Estimates for ideal, clean interfaces

According to surrogate r2SCAN+rVV10, Pm-3m MgAg(111) on I4/mmm TaNi2(110) has a work of separation of 2.96 J/m². According to surrogate r2SCAN+rVV10, monoclinic Nb2Se3(10-1) on trigonal Rb2PtC2(10-10) (remark: this method failed a lab check: work of separation) has a work of separation of 0.4 J/m². At the surrogate r2SCAN+rVV10 level, tetragonal VNi3(112) on cubic ScS(100) shows a work of separation of 2.2 J/m². At the surrogate r2SCAN+rVV10 level, orthorhombic Y3Ge4(001) on tetragonal Cu2ZnGeS4(001) (remark: this method failed a lab check: work of separation) shows a work of separation of 1.67 J/m². According to surrogate r2SCAN+rVV10, tetragonal MnPd(110) on CrSi2-type NbGe2(10-11) has a work of separation of 2.74 J/m². According to surrogate r2SCAN+rVV10, face-centered cubic Rh(100) on orthorhombic Sb2Se3(100) (remark: this method failed a lab check: work of separation) has a work of separation of 2.48 J/m². At the surrogate r2SCAN+rVV10 level, Ta(110) on RuSi(110) (caesium chloride structure) (remark: this method has passed no lab check, and failed one on pairs that react) shows a work of separation of 4.56 J/m². At the surrogate r2SCAN+rVV10 level, cubic HfC(100) on monoclinic La2SiO5(100) (remark: this method failed a lab check: work of separation) shows a work of separation of 1.4 J/m². At the surrogate r2SCAN+rVV10 level, a CuAu(101)/La2O3(0001) (A-type sesquioxide structure) stack (remark: this method failed a lab check: a work of adhesion's change between two substrates) shows a work of separation of 0.82 J/m². At the surrogate r2SCAN+rVV10 level, Im-3m Ta(110) on Cmcm ScSi(111) shows a work of separation of 3.58 J/m². According to surrogate r2SCAN+rVV10, triclinic Mg2V2O7(001) on rhombohedral Th3N4(0001) has a work of separation of 1.42 J/m². At the surrogate r2SCAN+rVV10 level, cubic ScAl3(111) on rhombohedral CaPtF6(01-12) (remark: this method failed a lab check: work of separation) shows a work of separation of 3.52 J/m².